Surrogate-model predictions

ML-predicted r2SCAN+rVV10 gives TiO(20-1) grown on ZrSi2(021) a work of separation (WoS) of 2.1 J m-2.
ML-predicted r2SCAN+rVV10 gives Nb3Sn(100) grown on Fe(110) a work of separation (WoS) of 3.8 J m-2.
ML-predicted r2SCAN+rVV10 predicts that Pm-3m CoAl(110) on Pnma LaScO3(100) (remark: this method failed a lab check: work of separation) has a work of separation (WoS) of 1.4 J m-2.
ML-predicted r2SCAN+rVV10 predicts that Cu3Sn(100) grown on MgAg(100) has a work of separation (WoS) of 1.9 J m-2.
ML-predicted r2SCAN+rVV10 gives the Ir(111)/Mo2B(101) interface (remark: this method has passed no lab check, and failed one on pairs that react) an interfacial cleavage energy of 5.2 J m-2.
ML-predicted r2SCAN+rVV10 gives Ta2GaC(0001) grown on hexagonal GaN(10-10) (remark: this method failed a lab check: work of separation) a work of separation (WoS) of 3.9 J m-2.
ML-predicted r2SCAN+rVV10 gives Pm-3m LuMg(110) on Fm-3m Au(111) a work of separation (WoS) of 3.5 J m-2.
ML-predicted r2SCAN+rVV10 predicts that NbRh3(110) grown on YPtSb(110) (remark: this method failed a lab check: work of separation) has a work of separation (WoS) of 3.3 J m-2.
ML-predicted r2SCAN+rVV10 predicts that Cmm2 V2MoO8(010) on Ima2 Ba2In2O5(100) has a work of separation (WoS) of 2.1 J m-2.
ML-predicted r2SCAN+rVV10 predicts that P63/mmc La(0001) on P4/mmm FePt(101) has a work of separation (WoS) of 3.4 J m-2.
ML-predicted r2SCAN+rVV10 gives Y3Ge4(001) grown on PtGe(001) a work of separation (WoS) of 2.1 J m-2.
ML-predicted r2SCAN+rVV10 gives FeSe2(001) grown on TeO3(0001) a work of separation (WoS) of 2.3 J m-2.